formula  symmetry  system  functional  remark  result
intermetallic Er2Cu3Pb4  P63/mcm  (30-34) surface  ML-DFT-r2SCAN  -  surface energy per unit area 0.72 J/m²
actinium zirconium oxide Ac4Zr3O12  P1  zirconium-site lanthanum (La_Zr)  ML-r²SCAN with HSE06 band edges  further charges may be stable  acceptor ionization energy (0/−1) 1.10 eV